Estimated by a model fitted to DFT

compound; method; remark; result
CsCl-type HoHg (100)/L-Mg2NF (001) stack; ML-r²SCAN+rVV10; this method failed a lab check: work of separation; work of separation per unit area 1.48 J/m^2
tetragonal tantalum arsenide (103)/tetragonal copper gallium diselenide (110) stack; ML-r²SCAN+rVV10; this method failed a lab check: work of separation; work of separation per unit area 0.6 J/m^2
Pnma AlO2H(100) on P4/nmm BaHCl(001); ML-r²SCAN+rVV10; -; work of separation per unit area 0.54 J/m^2
Pm-3m FeRh(110) on P-6m2 WC(10-10); ML-r²SCAN+rVV10; -; work of separation per unit area 4.2 J/m^2
orthorhombic YCuS2 (001)/fluorite thorium dioxide (111) stack; ML-r²SCAN+rVV10; -; work of separation per unit area 0.64 J/m^2
cubic YMg (111)/trigonal Mg4Ta2O9 (0001) stack; ML-r²SCAN+rVV10; this method failed a lab check: work of separation; work of separation per unit area 2.17 J/m^2
orthorhombic hafnium monosilicide (001)/tetragonal Y2BiO2 (101) stack; ML-r²SCAN+rVV10; -; work of separation per unit area 2.01 J/m^2
tetragonal tantalum dioxide (110)/tetragonal K2MgH4 (001) stack; ML-r²SCAN+rVV10; this method failed a lab check: work of separation; work of separation per unit area 0.79 J/m^2
hexagonal beryllium (10-11)/α-Mg3Sb2 (01-11) stack; ML-r²SCAN+rVV10; this method failed a lab check: work of separation; work of separation per unit area 1.1 J/m^2
cubic lithium chloride (100)/cubic indium arsenide (110) stack; ML-r²SCAN+rVV10; -; work of separation per unit area 0.23 J/m^2
copper (001)–lanthanum gallate (120) (orthorhombic perovskite type) interface; ML-r²SCAN+rVV10; this method failed a lab check: a work of adhesion's change between two substrates; interface separation energy 1.19 J/m^2
zinc (0001)–disilicon dinitride oxide (010) (sinoite type) interface; ML-r²SCAN+rVV10; this method failed its lab check; interface separation energy 1.19 J/m^2
cubic iron (111)/orthorhombic platinum digermanide (110) stack; ML-r²SCAN+rVV10; -; work of separation per unit area 3.21 J/m^2
iridium (001)–cadmium fluoride (111) (fluorite type) interface; ML-r²SCAN+rVV10; this method failed a lab check: a work of adhesion's change between two substrates; interface separation energy 0.89 J/m^2
MAX-phase Ti2GaN (0001)/tetragonal zirconium monosulfide (001) stack; ML-r²SCAN+rVV10; -; work of separation per unit area 2.96 J/m^2
R-3c Ga2O3(01-12) on Pnnm FeSe2(010); ML-r²SCAN+rVV10; -; work of separation per unit area 0.99 J/m^2